- monoclinic ScBiK2S4 (No. 10): ML-r2SCAN+rVV10 me* 0.70 m_0
- rhombohedral RaAsH (No. 160): ML-r2SCAN+rVV10 me* 0.34 m_0
- monoclinic Ag3Ca2NaRb4H12 (No. 12): ML-r2SCAN+rVV10 me* 0.70 m_0
- Ba16Te3S21 (Cmc21): ML-r2SCAN+rVV10 me* 1.28 m_0
- LiIrWF8 (I-4): ML-r2SCAN+U me* 8.9 m_0
- KSrScCl6 (P-31c): ML-r2SCAN+rVV10 me* 29 m_0
- monoclinic PdMg2F8 (No. 12): ML-DFT (r2SCAN) me* 5.6 m_0
- Be2SiS2Cl4 (Ibam): ML-r2SCAN, without spin-orbit coupling me* 1.49 m_0
- trigonal CdNa2Ba6Te2S6 (No. 156): ML-r2SCAN+rVV10 me* 0.47 m_0
- FrLaMo2O8 (C2/m): ML-DFT (r2SCAN) me* 3.1 m_0
- Ba8Nb3Sb5Se3Br10 (I4122): ML-r2SCAN+rVV10 me* 0.74 m_0
- Li3Sr2US6 (C2/m): ML-DFT (r2SCAN) me* 7.8 m_0
- tetragonal In3Zn12TlMn3S20 (No. 85): ML-DFT (r2SCAN) me* 1.27 m_0
- rhombohedral Pu3VCs2O12 (No. 166): ML-DFT (r2SCAN) me* 3.4 m_0
- hexagonal MoBe4N4 (No. 186): ML-DFT (r2SCAN) me* 1.01 m_0
- monoclinic Co14Sr2As3P8O44 (No. 14): ML-r2SCAN+U me* 11.3 m_0
- Li2YCeSe4 (P2/m): ML-r2SCAN+rVV10 me* 0.62 m_0
- monoclinic SbSeI (No. 12), carriers: electrons: ML-HSE06 with spin-orbit coupling where it matters, over all directions me* 0.31 m_0
- orthorhombic B2As (No. 70): ML-r2SCAN+rVV10 me* 0.42 m_0
- TiHSeF (R3m): ML-r2SCAN+rVV10 me* 1.31 m_0
- Sr16H16S6O8 (C2): ML-r2SCAN+rVV10 me* 1.35 m_0
- rhombohedral Ba8AsSb3Cl4 (No. 166): ML-r2SCAN+rVV10 me* 0.45 m_0
- rhombohedral IrTe6I3 (No. 167): ML-r2SCAN+rVV10 me* 0.42 m_0
- triclinic Te3Mo2WO18 (No. 1): ML-r2SCAN+U me* 0.94 m_0